Rough figures, taken from calculations and perturbed at random.

For a system consisting of the CdTe–Cd0.8125Mg0.1875Se0.125Te0.875 heterointerface on CdTe(001), the approximate HSE06+SOC ΔE_c (Cd0.8125Mg0.1875Se0.125Te0.875 relative to CdTe) is 0.00 eV.
With the approximate r²SCAN functional, the three-dimensional migration energy for diffusion of the Pt_Co-V_Co complex in fluorite-type cobalt disilicide works out to 2.7 eV.
With approximate r²SCAN, the segregation energy normalized by the number of defects for a Σ19(116) grain boundary in Mo with S at interstitial site 3 is about -3.26 eV.
Approximate r²SCAN | F on O's site next to Y on Hf's site in HfO2 (Pca21) | E(d = 4.34 Å) − E(nearest pair) for q = 0 (lowest found) | about -0.1 eV
Going by approximate r²SCAN with HSE06 band edges, the E_c − E_F at the interface for Sc2Pt deposited on InAlAs2(001) (remark: this method failed its lab check) should be about 0.21 eV.
Property: binding energy E_b (n-type limit, E_F = E_c, > 0 is attractive); system: the Si_Al–La_Al complex in α-aluminum oxide (remark: some electrons of La_Al–Si_Al(-3) may be the host's own; some electrons of Si_Al(-3) may be the host's own); approximate HSE value: 1.11 eV.
The approximate r²SCAN+rVV10 result for the work of separation of P-421c Pd4S(100) on P6/mmm NbAu2(11-20) is 3.8 J/m².
The band line-up shift (GaAs minus Ge) obtained with approximate HSE for C in place of Ge at the interface of GaAs on Ge(110) (1.46×10¹⁴ per cm²) is about 0.0 eV.
The approximate HSE functional places the three-dimensional migration energy for indium hopping between interstitial positions in tetragonal STO (q = +3) at about 1.0 eV.
The E_F − E_v at the interface for TiSb deposited on InAlP2(110) (remark: this method failed its lab check), according to approximate r²SCAN with HSE06 band edges, is 1.8 eV.
The approximate r²SCAN result for the diffusivity activation energy E_A of diffusion of the Au_Mo-V_Mo complex in Mo (molybdenum) is about 3.70 eV.
System: B on C's site next to O on C's site in 4H-SiC (P63mc); functional: approximate HSE; charge-state transition level (0/−) referenced to the VBM: about 2.5 eV.
Entry for the In0.3125Al0.5Ga0.1875As–InxAl1−xAs (x = 0.625) heterointerface on InP(110): approximate HSE06+SOC ΔE_c (In0.625Al0.375As relative to In0.3125Al0.5Ga0.1875As) = -0.2 eV.
Note on argon hopping between interstitial positions in AlAs (aluminum arsenide) (q = 0): three-dimensional migration energy with approximate HSE is about 1.58 eV.
The ΔE_c (arsenene relative to InSe) obtained with approximate r²SCAN+rVV10 with HSE06 band edges for a bilayer with arsenene on top of InSe is 0.35 eV.
For reference, the approximate r²SCAN three-dimensional migration energy for O migration by the vacancy mechanism in Si (Fd-3m, diamond-cubic, on Si's site, paired with a vacancy of Si, charge 0, unpaired electrons: 2) (remark: If the spin changes on the way, to 0 unpaired electrons, the barrier in r2SCAN could be as low as 1.97 eV; If the spin changes on the way, to 0 unpaired electrons, the barrier in HSE06 could be as low as 2.16 eV; In r2SCAN, in the smaller cell, this record's own spin lies at only 1.89 eV at the highest saddle of the path with 0 unpaired electrons) is 2.45 eV.
With exchange and correlation described by approximate HSE, the shift in band alignment of germanium with respect to Si0.25Ge0.75 for the Ge/Si0.25Ge0.75(001) heterojunction with an interfacial Ge or Si atom replaced by C (at a coverage of 1.59 × 10¹⁴ atoms cm⁻²) (remark: the alloy is an ordered stand-in) is about -0.02 eV.
